Rough figures, taken from calculations and perturbed at random

- hexagonal BN, single B vacancy immediately neighbouring Mg on the B sublattice: approximate HSE06 (remark: Mg_B–v_B(-2) may not be converged; Mg_B–v_B can rearrange into a lower defect; v_B can rearrange into a lower defect) complex binding energy for total charge -2 1.94 eV
- c-In2O3, Si_In-Zn_In pair: approximate HSE06 transition level above valence band (+1/0) 1.03 eV
- monoclinic ZrO2 (space group P21/c), nearest-neighbor pair of Y replacing a Zr atom and Ca in place of one Zr atom: approximate HSE06 (remark: the host may rearrange around Ca_Zr–Y_Zr(0); the host may rearrange around Ca_Zr(0)) binding energy in the neutral charge state 0.87 eV
- TiO2 (space group I41/amd), Cl migration by the interstitial mechanism, anatase, charge +1: approximate r2SCAN migration barrier (within the (0 0 1) plane) 1.63 eV
- hafnon, HfSiO4, P on Si's site: approximate HSE06 (remark: some electrons of P_Si(-3) may be the host's own) transition level above valence band (-1/-3) 6.56 eV
- quartz-type GeO2, interstitial Ni atoms [+2], unpaired electrons: 2: approximate HSE06 migration barrier (along [0 0 1]) 0.19 eV
- zinc-blende InP (space group F-43m), 1NN complex of the Sn-on-In substitution with a single Be atom replacing In: approximate HSE06 binding energy with pair and constituents neutral 1.84 eV
- tetragonal SrTiO3, substitutional Mg on the Ti site adjacent to the Sc_Ti substitutional defect: approximate HSE06 (remark: sensitive to the host's soft mode; the perfect host can distort, which the reference lacks; Mg_Ti–Sc_Ti(-1) has rearranged away from the named sites; the host may rearrange around Mg_Ti–Sc_Ti(-1); the host may rearrange around Mg_Ti(0)) pair binding energy (Mg_Ti(0) + Sc_Ti(-1) → Mg_Ti–Sc_Ti(-1)) -0.63 eV
- litharge-type SnO, Be(i) [+2]: approximate r2SCAN migration barrier (within the (0 0 1) plane) 0.55 eV
- α-quartz SiO2 (space group P3221), nearest-neighbour configuration of an extra Na atom between lattice sites and a single S atom replacing O: approximate HSE06 (remark: S_O–Na_i(+3) may not be converged; the host may rearrange around S_O–Na_i(+3)) transition level above valence band (+3/0) 1.78 eV
- CuAu-I ordered InGaAs2, C on As's site next to Si on In's site, an ordered alloy: approximate HSE06 (remark: C_As–Si_In(0) can rearrange into a lower defect) pair binding energy for a Fermi level at the conduction band's bottom 0.62 eV
- rock-salt MgO, Li on Mg's site next to a vacancy of Mg: approximate HSE06 (remark: the host may rearrange around Li_Mg–v_Mg(+1)) binding energy associated with Li_Mg(0) + v_Mg(+1) → Li_Mg–v_Mg(+1) 1.08 eV